Machine-learning estimates, not calculations

At the ML-predicted r²SCAN+rVV10 level, cubic dysprosium dihydride (111)/monoclinic tantalum ditelluride (20-1) shows a work of separation of 1.36 J m⁻².